Cs-Ag-Sn compound Cs$_{3}$AgSn$_{4}$ in Pmmn
functional: ML-r2SCAN+rVV10
hole mass (along c): 0.50 m_e

Mg-Fe-Ti compound MgFeTi$_{2}$ in P4/mmm
functional: ML-r²SCAN
rms Fermi velocity: 3.39 ×10⁵ m/s

Mg6AgPt5 in Immm
functional: ML-r²SCAN
net magnetic moment: 0.000 μB per atom

MnV$_{2}$(PO$_{4}$)$_{2}$ in P2$_{1}$/c
functional: ML-r2SCAN+U
distance to the next valence band of its spin: 0.002 eV